{"formula": "amorphous Sb23Ag20Ge7Te50", "xc": "ML-r²SCAN with HSE06's shift", "remark": "a learned potential made the glass; this method failed a lab check", "estimated Tauc gap energy ET [eV]": 0.52}
{"formula": "trigonal WSeO", "sg": "#150", "xc": "ML-optB86b-vdW", "estimated Eg [eV]": 0.74}
{"formula": "rhombohedral Na2LiUCl6", "sg": "#146", "xc": "ML-HSE06", "estimated Eg [eV]": 3.36}
{"formula": "rhombohedral HfNbCN", "sg": "#160", "xc": "ML-r2SCAN", "ωp [eV]": 6.26}
{"formula": "orthorhombic Li2PdO2", "sg": "#71", "case": "Va_O", "xc": "ML-DD-RSH-CAM", "remark": "further charges may be stable", "(0/-1) charge transition level above the VBM [eV]": 3.28}
{"formula": "rhombohedral Ba6Sc2Ge2O13", "sg": "#146", "xc": "ML-r²SCAN, quasi-harmonic to first order", "mean linear thermal expansion coefficient at room temperature from r2SCAN [ppm/K]": 10.8}
{"formula": "KMn3AlS8", "sg": "P21", "case": "(20-1) surface", "xc": "ML-r2SCAN", "IP [eV]": 4.71}
{"formula": "KNbO3/SrSn0.75Ti0.25O3 heterojunction, pseudomorphic on KTaO3(001)", "xc": "an ML model of a dielectric-dependent hybrid+SOC", "remark": "this method failed a lab check", "conduction-band offset (SrSn0.75Ti0.25O3 minus KNbO3) [eV]": 1.98}
{"formula": "Si2Ni5Mo6P11", "sg": "R-3m", "xc": "ML-r2SCAN", "ΔHf [eV per atom]": -0.57}
{"formula": "melt-quenched amorphous Ge55Sb15S30", "xc": "ML-r²SCAN+rVV10", "remark": "a learned potential made the glass", "density [g/cc]": 4.56}
{"formula": "CaSnH4C7O8", "sg": "P21/c", "xc": "ML-r²SCAN+rVV10", "remark": "without LO-TO splitting", "highest Γ-point phonon frequency [cm⁻¹]": 3458}
{"formula": "Sc2RhPd11Sn2C2", "sg": "P4mm", "xc": "ML-HSE06", "estimated Eg [eV]": 0.00}
{"formula": "W4Tc", "sg": "I4/m", "xc": "ML-r²SCAN, quasi-harmonic to first order", "mean linear thermal expansion coefficient at room temperature from r2SCAN [ppm/K]": 4.8}
{"formula": "rhombohedral ordered Ag3In0.5Ga0.5", "sg": "#148", "xc": "ML-revTPSS", "ΔHf [eV per atom]": 0.00}
{"formula": "K2SiGeS5", "sg": "P212121", "xc": "ML-HSE06", "ε∞": 3.74}
{"formula": "ScPd4Au4", "sg": "I4/mmm", "case": "(301) surface", "xc": "ML-r2SCAN", "surface energy [J m-2]": 1.29}
{"formula": "amorphous Se68La32 oxide", "xc": "ML-HSE06", "remark": "a learned potential made the glass", "estimated Eg (with band tails) [eV]": 4.60}
{"formula": "Fm-3m ZrN(100) on Pmc21 AlInN2(100) [wurtzite (11-20)]", "xc": "ML-r²SCAN+rVV10 with HSE06 band edges", "remark": "this method failed a lab check", "n-SBH [eV]": 0.42}
{"formula": "MAX-phase Zr2InN(0001) on a hexagonal CuAlO2(11-20) substrate", "xc": "ML-r²SCAN+rVV10", "remark": "this method failed a lab check", "interface separation energy [J m-2]": 2.62}
{"formula": "tetragonal TlPr2Ag3Se5", "sg": "#121", "xc": "ML-r²SCAN+rVV10", "conduction-band effective mass [m_e]": 0.45}
{"formula": "amorphous Ge35As36S23Te6", "xc": "ML-r²SCAN with HSE06's shift", "remark": "a learned potential made the glass; this method failed a lab check", "estimated Tauc gap energy ET [eV]": 0.73}
{"formula": "melt-quenched amorphous 47.5Sc2O3-22Y2O3-30.5SiO2 (mol%)", "xc": "an ML model of a learned potential", "density [g/cc]": 4.01}
{"formula": "monoclinic HgCdO2(11-1) on top of monoclinic Y2MoO6(010)", "xc": "ML-r²SCAN+rVV10 with HSE06 band edges", "valence-band offset (HgCdO2 minus Y2MoO6) [eV]": 0.63}
{"formula": "orthorhombic Mg2NbN3", "sg": "#40", "case": "evaluated at temperature T = 300 K", "xc": "ML-r2SCAN", "κ_lat without phonon-isotope scattering [W/m·K]": 29.2}